# ML estimates for materials that may not exist

| Formula | Theory | Remark | Work of adhesion (limited to the metal's work of cohesion) [J/m2] |
|---|---|---|---|
| VN(001)–Rh(111) interface | ML-r2SCAN+rVV10 | this method failed a lab check | 2.77 |
| Sr-terminated SrHfO<sub>3</sub>(010)–Pd(111) interface | ML-r2SCAN+rVV10 | this method failed a lab check | 1.17 |
| KTaO<sub>3</sub>(110)–Pd(111) interface | ML-r2SCAN+rVV10 | this method failed a lab check | 0.96 |
| GaPO<sub>4</sub>(01−12)–Bi(0001) interface | ML-r2SCAN+rVV10 | this method failed a lab check | 0.354 |